Values estimated by a neural network (not simulated directly).

Calculations on Co3Sb on amorphous Al2O3 with 7 O/nm² between them with ML-r2SCAN meta-GGA (remark: a learned potential made the glass; this method failed a lab check) yield an effective work function (EWF) of 5.48 eV.